Properties predicted by machine learning for possibly hypothetical materials (not first-principles results)

Y4InW5N9 (P63/mmc, no. 194) / ML-DFT-HSE06 / predicted bandgap: 0.00 eV
CaTi2O5 (Cmcm, no. 63), Ca_i, in the growth that favours it most / ML-r2SCAN with HSE06 band edges (remark: further charges may be stable) / defect formation energy E^f for a mid-gap Fermi level: -1.22 eV
LaTmO3 (C2, no. 5), (001) face / ML-DFT-r2SCAN / surface energy γ: 1.12 J/m^2
TmCo2Al4 (P-6m2, no. 187) / ML-DFT-r2SCAN / ω_p: 3.55 eV
Mg2As2O7 (magnesium pyroarsenate) (P21/c, no. 14), (010) face / ML-r2SCAN+rVV10 / IP: 7.84 eV
CsLiSr2Br6 (R-3) / ML-r2SCAN+rVV10 / m_h*: 4.6 m0
Zr19.1Si9.9B5.1O65.8 glass / ML-r2SCAN with HSE06's shift (remark: a learned potential made the glass; this method failed a lab check) / predicted Tauc optical gap: 5.40 eV
Ca3Pd3Ge2 (Pnma) / ML-DFT-PBEsol / predicted bandgap: 0.00 eV
Mn3Ga6AgRhSe14 (P1), (01-2) surface / ML-r2SCAN+rVV10 / IP: 5.52 eV
interface of β-(AlxGa1−x)2O3 (x = 0.625) with β-Sc2O3 on β-Ga2O3(010) / an ML model of a dielectric-dependent hybrid+SOC (remark: this method failed a lab check) / valence-band offset (β-Al1.25Ga0.75O3 minus β-Sc2O3): -0.14 eV
ZnS (zinc(II) sulfide) (P63mc, no. 186), Li_Zn / an ML model of the study of a defect (r2SCAN, against HSE06's band edges, with one trapped carrier's self-interaction removed) (remark: further charges may be stable) / ΔH_f of the defect at E_F = E_VBM + E_g/2 in its most favorable growth limit: -0.19 eV
I solute in Pt at 400 K / ML-DFT-r2SCAN / ΔG_seg at grain boundaries: -1.11 eV
K2CoAuF8 (I4/mcm, no. 140) / ML-DFT-HSE06 / high-frequency relative permittivity: 2.28
Cu3Bi2O2 (C2/m, no. 12), (001) face / ML-RPBE / WF: 4.00 eV
V2Co3Ag3Pd3O15 (C2/c, no. 15) / ML-r2SCAN+U and HSE06 / high-frequency relative permittivity: 6.90
Cu24Al7Sb (Pm-3m) / ML-DFT-r2SCAN / predicted bandgap: 0.00 eV